Estimated by a model fitted to DFT

{"compound": "F-43m SiC(110)/P4/nmm AgLaOS(001)", "method": "surrogate r2SCAN+rVV10", "interfacial work of separation [J/m2]": 1.65}
{"compound": "P63/mmc Ru(10-10) on P4/mmm Ba2Nb5O9(001)", "method": "surrogate r2SCAN+rVV10", "interfacial work of separation [J/m2]": 2.65}
{"compound": "P42/mnm IrO2(100) on Pmn21 WTe2(001)", "method": "surrogate r2SCAN+rVV10", "interfacial work of separation [J/m2]": 0.47}
{"compound": "P2₁/m HfTe₃(001)/Fm-3m Rh(110)", "method": "surrogate r2SCAN+rVV10", "interfacial work of separation [J/m2]": 2.28}
{"compound": "P6₃/mmc V₂GaC(10-10)/I4/mmm Ba₂ZrS₄(110)", "method": "surrogate r2SCAN+rVV10", "remark": "this method failed a lab check: work of separation", "interfacial work of separation [J/m2]": 0.93}
{"compound": "P-3m1 CaMg2Sb2(0001) on F-43m AlP(111)A", "method": "surrogate r2SCAN+rVV10", "interfacial work of separation [J/m2]": 1.17}
{"compound": "I4/mmm In(110)/Pm-3m PdCu₃(100)", "method": "surrogate r2SCAN+rVV10", "interfacial work of separation [J/m2]": 2.53}
{"compound": "Pmmn RuB₂(100)/I4/mcm Ta₂Si(101)", "method": "surrogate r2SCAN+rVV10", "interfacial work of separation [J/m2]": 4.21}
{"compound": "Pm-3m TmAu(100)/R-3m KSmS₂(0001)", "method": "surrogate r2SCAN+rVV10", "remark": "this method failed a lab check: work of separation", "interfacial work of separation [J/m2]": 0.44}
{"compound": "Cmcm HfGe₂(021)/Pm-3m ThRh₃(110)", "method": "surrogate r2SCAN+rVV10", "interfacial work of separation [J/m2]": 4.17}
{"compound": "Al(001) on TiSi(110) (FeB structure)", "method": "surrogate r2SCAN+rVV10", "remark": "this method has passed no lab check, and failed one on pairs that react", "interfacial work of separation [J/m2]": 2.21}
{"compound": "Fm-3m LaH2(110) on R-3m HgIn(10-14)", "method": "surrogate r2SCAN+rVV10", "interfacial work of separation [J/m2]": 1.48}
{"compound": "Fm-3m Co₂MnSi(111)/P4₁2₁2 TeO₂(110)", "method": "surrogate r2SCAN+rVV10", "remark": "this method failed a lab check: work of separation", "interfacial work of separation [J/m2]": 2.38}
{"compound": "Pmmn RuB₂(001)/F-43m ZnS(110)", "method": "surrogate r2SCAN+rVV10", "remark": "this method failed a lab check: work of separation", "interfacial work of separation [J/m2]": 1.48}
{"compound": "R-3m PdCoO2(01-12) on I4/mcm Co2B(101)", "method": "surrogate r2SCAN+rVV10", "interfacial work of separation [J/m2]": 2.71}
{"compound": "Fm-3m NbC(100)/Fm-3m NaCl(110)", "method": "surrogate r2SCAN+rVV10", "remark": "this method failed a lab check: work of separation", "interfacial work of separation [J/m2]": 0.41}